crystal	space group	system	theory	remark	result
melt-quenched amorphous Ta-Ti-Nb-Si-O (cation ratio Ta:Ti:Nb:Si = 65:25:7:3)	-	-	ML-DFT-r2SCAN	a learned potential made the glass	dielectric constant κ (static) 21
melt-quenched amorphous Si$_{17.5}$B$_{13}$Y$_{6.7}$O$_{59.7}$N$_{3.1}$	-	-	ML-r2SCAN+rVV10	a learned potential made the glass	per-atom formation energy -2.9 eV per atom
amorphous cobalt-aluminum-boron (86 at.% Co, 9 at.% Al and 5 at.% B)	-	-	ML-DFT-r2SCAN	a learned potential made the glass; the modulus is about 15% above a fully relaxed glass's	E 154 GPa
TbPr$_{6}$YN$_{8}$	No. 225	Pr diffusion via vacancies, ion charge: 2, path: the easiest	ML-r2SCAN on a learned potential's paths	-	barrier height for migration 2.7 eV
Tl2CuF3	P31m	-	ML-DFT-r2SCAN	-	estimated energy gap 1.8 eV
(20-1) La$_{3}$Pt$_{4}$Zn$_{7}$ surface	No. 12	-	ML-DFT-r2SCAN	-	γ$_{surf}$ 1.1 J/m^2
Cu$_{5}$CaCl$_{12}$	No. 12	-	ML-r2SCAN+U+rVV10	-	valence-band hole effective mass 8 m_0
melt-quenched amorphous Ti/La-doped SiO$_{2}$ (13 cation % Ti and 10 cation % La)	-	-	ML-r2SCAN+rVV10	a learned potential made the glass	volumetric mass density 2.8 g/cm^3
Sr$_{3}$RhC$_{4}$	No. 12	-	ML-DFT-r2SCAN	-	compression modulus 59 GPa
WBe$_{22}$	No. 229	-	ML-DFT-HSE06	-	estimated energy gap 0.0 eV
MgU$_{4}$Fe$_{3}$O$_{16}$	No. 14	-	ML-r2SCAN+U+rVV10	-	estimated energy gap 1.0 eV
CuSbAs2	I-42d	(111) surface	ML-r2SCAN+rVV10	-	γ$_{surf}$ 0.6 J/m^2